Machine-learning estimates, not calculations

Task: estimate the ML-estimated r2SCAN+rVV10 result for the hexagonal Ru(0001)/cubic HfIr3(111) interface.
Answer: work of separation 6.13 J/m²

Task: estimate the ML-estimated r2SCAN+rVV10 result for the TiO2(100) (P42/mnm)/monoclinic Bi2O3(010) interface.
Answer: work of separation 0.55 J/m²

Task: estimate the ML-estimated r2SCAN+rVV10 result for the cubic Pt(110)/hexagonal Ti(0001) interface.
Answer: work of separation 6.48 J/m²

Task: estimate the ML-estimated r2SCAN+rVV10 result for the hexagonal NdGa2(10-11)/cubic Ge(100) interface (remark: this method failed a lab check: work of separation).
Answer: work of separation 1.98 J/m²

Q: What does ML-estimated r2SCAN+rVV10 give for the monoclinic Nb2Se(001)/monoclinic Ga2S3(010) interface (remark: this method failed a lab check: work of separation)?
A: The work of separation is 0.57 J/m².

Task: estimate the ML-estimated r2SCAN+rVV10 result for the cubic FeRh(110)/cubic LaSe(100) interface.
Answer: work of separation 2.1 J/m²

Q: What does ML-estimated r2SCAN+rVV10 give for the rhombohedral Bi4Se3(0001)/cubic K3OI(110) interface (remark: this method failed a lab check: work of separation)?
A: The work of separation is 0.3 J/m².

Q: What does ML-estimated r2SCAN+rVV10 give for the hexagonal V2GaC(0001)/rhombohedral Bi(01-12) interface?
A: The work of separation is 2.97 J/m².

Q: What does ML-estimated r2SCAN+rVV10 give for the cubic Co2FeAl(100)/cubic Co2MnAl(111) interface?
A: The work of separation is 5.05 J/m².

Q: What does ML-estimated r2SCAN+rVV10 give for the tetragonal YSi2(001)/tetragonal AlInP2(001) [zincblende (100)] interface (remark: this method failed a lab check: work of separation)?
A: The work of separation is 1.21 J/m².

Q: What does ML-estimated r2SCAN+rVV10 give for P-3m1 Sc2C(10-10) on Pnma Cr3C2(001)?
A: The work of separation is 3.1 J/m².

Task: estimate the ML-estimated r2SCAN+rVV10 result for Pna21 ZnGeN2(010) on F-43m ZnSe(110).
Answer: work of separation 0.92 J/m²

Task: estimate the ML-estimated r2SCAN+rVV10 result for the orthorhombic Cu2GeTe3(101)/cubic Xe(111) interface (remark: this method failed a lab check: work of separation).
Answer: work of separation 0.19 J/m²

Q: What does ML-estimated r2SCAN+rVV10 give for the cubic V3Sb(110)/orthorhombic Sb2S3(100) interface (remark: this method failed a lab check: work of separation)?
A: The work of separation is 4.02 J/m².

Task: estimate the ML-estimated r2SCAN+rVV10 result for the hexagonal ScB2(10-11)/monoclinic TaSb2(10-1) interface.
Answer: work of separation 1.62 J/m²

Q: What does ML-estimated r2SCAN+rVV10 give for the trigonal Sb2Te(0001)/trigonal Pd3P2S8(0001) interface (remark: this method failed a lab check: work of separation)?
A: The work of separation is 0.15 J/m².

Task: estimate the ML-estimated r2SCAN+rVV10 result for I4/mcm Zr2Si(001) on P42/mnm ZnF2(100) (remark: this method failed a lab check: work of separation).
Answer: work of separation 2.8 J/m²

Task: estimate the ML-estimated r2SCAN+rVV10 result for the cubic HfMo2(110)/cubic ZnS(110) interface (remark: this method failed a lab check: work of separation).
Answer: work of separation 2.69 J/m²

Task: estimate the ML-estimated r2SCAN+rVV10 result for an In(101) coating on SrO(110) (remark: this method failed a lab check: a work of adhesion's change between two substrates).
Answer: work of separation 1.31 J/m²

Q: What does ML-estimated r2SCAN+rVV10 give for R-3m RbLaO2(10-14) on Pm-3m K3OI(100)?
A: The work of separation is 0.83 J/m².

Task: estimate the ML-estimated r2SCAN+rVV10 result for the hexagonal YB2(11-20)/tetragonal CaWO4(112) interface (remark: this method failed a lab check: work of separation).
Answer: work of separation 1.14 J/m²

Q: What does ML-estimated r2SCAN+rVV10 give for the hexagonal Ru(0001)/tetragonal MoO2(001) interface?
A: The work of separation is 2.42 J/m².

Task: estimate the ML-estimated r2SCAN+rVV10 result for the cubic Ag(111)/orthorhombic LaBO3(100) interface (remark: this method failed a lab check: work of separation).
Answer: work of separation 0.72 J/m²

Task: estimate the ML-estimated r2SCAN+rVV10 result for Ca(111) on MoB2(01−12) (rhombohedral MoB2 structure) (remark: this method has passed no lab check, and failed one on pairs that react).
Answer: work of separation 2.36 J/m²